# Predictions of a model fitted to DFT for real and hypothetical materials (not simulated directly)

* Y<sub>5</sub>Si<sub>3</sub>/BeTe(110): ML-r2SCAN meta-GGA interface energy -0.70 J/m²
* ScPt3 in Pm-3m: ML-DFT (PBEsol) phonon-limited resistivity at 300 K 14.0 μΩ cm